Machine-learning estimates, not calculations

| Compound | Space group | System | Theory | Result |
|---|---|---|---|---|
| argutite (GeO2) | - | Ca on the Ge site paired with Sc on the Ge site | surrogate HSE06 | binding energy (positive if they attract) (Fermi level at the valence band's top) 1 eV |
| α-quartz SiO2 | - | carbon on the silicon site paired with zinc at a silicon site | estimated HSE06 | equilibrium binding energy at the conduction band's bottom 0.34 eV |
| baddeleyite (ZrO2) | - | Ba_Zr substitutional defect directly beside the H_i defect | surrogate HSE06 | binding energy (positive if they attract) (Fermi level at mid-gap) 0.71 eV |
| 2H-MoS2 | - | Cu_i-H_i pair | ML-predicted HSE06 | binding energy at E_F = the conduction band's bottom 0.92 eV |
| wurtzite ZnO | - | complex of Ca in place of one Zn atom and a Fe interstitial | ML-predicted HSE06 | pair binding energy for a Fermi level at the conduction band's bottom 0.07 eV |
| rutile SnO2 | - | complex of a Ca_Sn substitution and P in place of one Sn atom | ML-estimated HSE06 | neutral complex dissociation energy 3.26 eV |
| zinc-blende GaAs | F-43m | nearest-neighbor pair of a Ni atom at an interstitial site and substitutional B on the Ga sublattice | surrogate HSE06 | binding energy for all-neutral constituents 0.17 eV |
| zinc-blende GaP | - | first-neighbour pair formed by a single C interstitial and O substituting for P | ML-HSE06 | binding energy in the neutral charge state 2.03 eV |
| monoclinic HfO2 | - | complex of aluminum replacing a hafnium atom and molybdenum at a hafnium site | surrogate HSE06 | complex binding energy for total charge +1 0.76 eV |
| silicon | - | S on Si's site next to interstitial Li | surrogate HSE06 | energy released by the reaction S_Si(0) + Li_i(+1) → S_Si–Li_i(+1) 0.69 eV |
| beta-silicon nitride | - | vanadium at an interstitial site paired with a Ge-for-Si substitution | surrogate HSE06 | pair binding energy for Ge_Si^0 + vanadium_i^-1 ⇌ (Ge_Si-vanadium_i)^-1 (positive if bound) 1.71 eV |
| 4H-SiC | - | Cl on C's site next to interstitial Be | estimated HSE06 | energy released by the reaction Cl_C(+3) + Be_i(0) → Cl_C–Be_i(+3) 0.66 eV |
| β-Ga2O3 | - | Si on the Ga site next to a Be interstitial | ML-HSE06 | binding energy evaluated at the host's own trapped hole's level -0.59 eV |
| HfZrO4 | Pc | Mn replacing a Hf atom beside Ga at a Hf site, an ordered alloy | ML-HSE06 | binding energy at E_F = the conduction band's bottom -0.79 eV |
| bixbyite In2O3 | - | interstitial sodium next to an oxygen interstitial | estimated HSE06 | energy released by the reaction Na_i(+1) + O_i(0) → Na_i–O_i(+1) 0.28 eV |
| cuprite Cu2O | - | F_O-Mo_Cu pair | surrogate HSE06 | binding energy, neutral complex from neutral partners 1.4 eV |
| hafnon, HfSiO4 | - | nearest-neighbour configuration of Sn occupying one Hf site and substitutional Sc on the Si site | ML-estimated HSE06 | binding energy associated with Sc_Si(-1) + Sn_Hf(-2) → Sc_Si–Sn_Hf(-3) -0.4 eV |
| wurtzite AlN | - | Ta_Al substitutional defect adjacent to Zr occupying one Al site | surrogate HSE06 | binding energy (positive if they attract) (Ta_Al(-1) + Zr_Al(-1) → Ta_Al–Zr_Al(-2)) 1.49 eV |
| α-Al2O3 | R-3c | Ti occupying one Al site in the first coordination shell of Fe at a site normally held by Al | surrogate HSE06 | energy gain upon Fe_Al(-1) + Ti_Al(0) → Fe_Al–Ti_Al(-1) 0.32 eV |
| periclase (MgO) | - | 1NN complex of the S_O substitutional defect with a single Cu interstitial | ML-HSE06 | neutral binding energy 0.58 eV |
| wurtzite GaN | - | complex of substitutional Sn on the Ga sublattice and a F_i interstitial | estimated HSE06 | pair binding energy for a Fermi level at the valence band's top -0.59 eV |
| bixbyite Sc2O3 | - | complex of a Sn_Sc substitution and a Mn_i interstitial | ML-estimated HSE06 | pair binding energy for a Fermi level at mid-gap -0.06 eV |
| cubic diamond (C) | - | Ga on C's site next to a vacancy of C | ML-estimated HSE06 | binding energy of the neutral pair 7.66 eV |
| zinc-blende InP | - | nearest-neighbour pair of the Sc_In substitutional defect and the Sb-on-In substitution | ML-estimated HSE06 | pair binding energy (Sb_In(+2) + Sc_In(0) → Sb_In–Sc_In(+2)) 0.02 eV |